Estimates for ideal, clean interfaces

According to ML-predicted r2SCAN+rVV10, I41/amd Sn(110) on Fm-3m LuN(100) (remark: this method failed a lab check: work of separation) has a work of separation of 0.9 J m-2.

At the ML-predicted r2SCAN+rVV10 level, a C15 YPt<sub>2</sub>(100)/L12 ScRh<sub>3</sub>(100) junction shows a work of separation of 3.91 J m-2.

At the ML-predicted r2SCAN+rVV10 level, an orthorhombic CoB(210)/L10 MnPt(001) junction shows a work of separation of 4.16 J m-2.

According to ML-predicted r2SCAN+rVV10, Fm-3m CdF2(111) on Pnma TlAgTe(001) has a work of separation of 0.34 J m-2.

According to ML-predicted r2SCAN+rVV10, I-42m Cu2CdSiTe4(001) on R-3m Al4C3(0001) has a work of separation of 0.7 J m-2.

At the ML-predicted r2SCAN+rVV10 level, Pm-3m VRh3(110) on P6/mmm ThIr5(0001) shows a work of separation of 5.3 J m-2.

At the ML-predicted r2SCAN+rVV10 level, a hexagonal Ti<sub>2</sub>AlC(0001)/cubic Si(100) junction (remark: this method failed a lab check: work of separation) shows a work of separation of 3.84 J m-2.

According to ML-predicted r2SCAN+rVV10, a cubic CoAl(110)/rhombohedral Sr<sub>2</sub>NI(10-14) junction (remark: this method failed a lab check: work of separation) has a work of separation of 0.73 J m-2.

At the ML-predicted r2SCAN+rVV10 level, a cubic NiAl(111)/hexagonal Re(0001) junction shows a work of separation of 4.22 J m-2.

At the ML-predicted r2SCAN+rVV10 level, a cubic CaSe(100)/MoSi2-type OsAl<sub>2</sub>(001) junction shows a work of separation of 0.73 J m-2.

According to ML-predicted r2SCAN+rVV10, Pm-3m VTc(111) on P63/mcm Y5Si3(0001) has a work of separation of 3.73 J m-2.

According to ML-predicted r2SCAN+rVV10, P63/mmc Ta2GaC(0001) on Fddd RuGa2(001) (remark: this method failed a lab check: work of separation) has a work of separation of 4.65 J m-2.